Surrogate-model predictions

ML-r²SCAN+rVV10 predicts that bct In(110) on top of cubic Pd13Te3(100) has a work of separation of 2.9 J/m².
ML-r²SCAN+rVV10 predicts that orthorhombic ZrPtGe(001) on top of cubic LaNi2(111) has a work of separation of 2.7 J/m².
ML-r²SCAN+rVV10 gives a TiN(001)/TiAl-ended Ti3AlC(001) (antiperovskite type) stack (remark: this method has passed no lab check, and failed one on pairs that react) a work of separation of 1.7 J/m².
ML-r²SCAN+rVV10 predicts that β-Co(100) on top of cubic FeNi3(100) has a work of separation of 6.4 J/m².
ML-r²SCAN+rVV10 gives P4132 Ta3Al2C(100) on Fd-3m Ca2Ta2O7(100) (remark: this method failed a lab check: work of separation) a work of separation of 2.4 J/m².
ML-r²SCAN+rVV10 gives cubic NiAl(110) on top of cubic PdCu3(100) a work of separation of 3.3 J/m².
ML-r²SCAN+rVV10 predicts that body-centered cubic V(110) on top of cubic ZrMo2(110) has a work of separation of 4.8 J/m².
ML-r²SCAN+rVV10 gives a Cu(001)/Na2O(110) (antifluorite type) stack (remark: this method failed a lab check: a work of adhesion's change between two substrates) a work of separation of 1.1 J/m².
ML-r²SCAN+rVV10 predicts that Pm-3m ScRh3(100) on R-3m CdCl2(0001) (remark: this method failed a lab check: work of separation) has a work of separation of 0.6 J/m².
ML-r²SCAN+rVV10 predicts that monoclinic Ta2Te3(20-1) on top of tetragonal Pt2Si(101) has a work of separation of 0.9 J/m².
ML-r²SCAN+rVV10 predicts that body-centered cubic Ta(110) on top of orthorhombic Cs2S3(110) (remark: this method failed a lab check: work of separation) has a work of separation of 1.3 J/m².
ML-r²SCAN+rVV10 gives pyrite-type PdAs2(111) on top of cubic BaF2(111) (remark: this method failed a lab check: work of separation) a work of separation of 0.6 J/m².